Estimates, from a fitted model

Columns: ML-estimated lattice constant [ångströms]; ML-estimated formation energy [eV per atom]; ML-estimated Young's modulus [gigapascals]
P6$_{3}$mc MgSi$_{3}$ is 6.43 0.01 108
P63mc Sr0.9672Ga0.0012In0.0404Se0.9912 is 7.99 -2.23 64
Fm$\bar{3}$m HfTaSn$_{2}$ is 5.225 -0.34 135
Pn$\bar{3}$ Sr$_{3}$LuFe$_{4}$O$_{12}$ is 5.936 -2.44 198
I4/mmm GdZrCo is 7.03 -0.24 71
P$\bar{3}$m1 K$_{2}$SrMnV$_{2}$O$_{8}$ is 5.805 -2.59 74
R-3m RbPb3 is 7.37 -0.22 23.4
I4/mmm Ba$_{2}$Fe$_{3}$As$_{2}$O$_{2}$ is 4.018 -1.39 108
Im$\bar{3}$m Nb$_{2}$ReTe is 6.039 -0.25 169
P3$_{2}$ AlB$_{2}$O$_{4}$F is 7.13 -3.08 205
I4/mcm SrLi$_{4}$O$_{4}$ is 6.257 -2.11 130
P-3m1 Nb4Mo5 is 3.758 -0.12 238
R$\bar{3}$m IrNCl is 3.747 -0.14 94
Pm$\bar{3}$m Ba$_{0.94}$Sr$_{0.06}$SnO$_{3}$ is 4.156 -2.58 244
I41/amd Rb2PbN2Br2O6 is 7.02 -0.97 20.7
R$\bar{3}$ NiPdF$_{6}$ is 4.918 -1.72 75